At the ML-r2SCAN+rVV10 level, rhombohedral CaCs4P4Sb2Te2 (R3m) shows a m_e* along c of 1.0 m_0. At the ML-r2SCAN+rVV10 level, orthorhombic Hg6Mo2Se8Y15 (Cmce) shows a D(E_F) with spin-orbit interaction of 0.47 per eV per atom.